A fitted model's guesses for possibly hypothetical materials:

Calculations on InGaWO6 [P-31c] (at 300 K) with ML-DFT (r2SCAN) yield a polycrystalline lattice thermal conductivity (100 nm grain size) of 4.22 W/mK. With ML-DFT (r2SCAN), we obtain for CaO6Sb2 [P-31m] (at 300 K) a polycrystalline lattice thermal conductivity (100 nm grain size) of 8.4 W/mK. With ML-DFT (r2SCAN), we obtain for Be2Zn2CdFe2AgO8 [P-1] (at 300 K) a polycrystalline lattice thermal conductivity (100 nm grain size) of 3.92 W/mK. With ML-DFT (r2SCAN), we obtain for CdY4Ge3O13 [P63] (at 300 K) a polycrystalline lattice thermal conductivity (100 nm grain size) of 1.20 W/mK.